Q: What does ML-r²SCAN+U give for TiScBiRaO6 (R3, #146) (remark: without LO-TO splitting)?
A: The highest Γ-point phonon frequency is 740 1/cm.

Q: What does ML-r²SCAN give for In3Au2Ag4 (P-1, #2) (remark: without LO-TO splitting)?
A: The highest Γ-point phonon frequency is 160 1/cm.

Task: estimate the ML-r²SCAN+U result for Ni3BiLi2O8 (R-3, #148) (remark: without LO-TO splitting).
Answer: highest Γ-point phonon frequency 654 1/cm

Task: estimate the ML-r²SCAN result for KHI2 (Immm, #71) (remark: without LO-TO splitting).
Answer: highest Γ-point phonon frequency 945 1/cm

Task: estimate the ML-r²SCAN result for AgVO3 (C2/c) (remark: without LO-TO splitting).
Answer: highest Γ-point phonon frequency 933 1/cm

Q: What does ML-r²SCAN give for NbKTe2 (R3m, #160) (remark: without LO-TO splitting)?
A: The highest Γ-point phonon frequency is 233 1/cm.

Q: What does ML-r²SCAN give for UN2 (Fd-3m, #227) (remark: without LO-TO splitting)?
A: The highest Γ-point phonon frequency is 647 1/cm.

Task: estimate the ML-r²SCAN+U result for Mg2MnF6 (P42/mnm) (remark: without LO-TO splitting).
Answer: highest Γ-point phonon frequency 545 1/cm

Task: estimate the ML-r²SCAN+rVV10 result for CsRuC3N3 (P3m1, #156) (remark: without LO-TO splitting).
Answer: highest Γ-point phonon frequency 2337 1/cm

Task: estimate the ML-r²SCAN result for CoBa2O3F (P4/nmm, #129) (remark: without LO-TO splitting).
Answer: highest Γ-point phonon frequency 546 1/cm

Task: estimate the ML-r²SCAN result for Fe2LaB2 (I4/mmm, #139) (remark: without LO-TO splitting).
Answer: highest Γ-point phonon frequency 577 1/cm

Q: What does ML-r²SCAN give for BaLa2Y2Mg3O10 (P21/c) (remark: without LO-TO splitting)?
A: The highest Γ-point phonon frequency is 668 1/cm.